Machine-learning estimates, not calculations

ferroelectric orthorhombic HfO2, interstitial Cu atom immediately neighbouring Mg on the Hf sublattice by ML-HSE06 → binding energy of the neutral pair 6.85 eV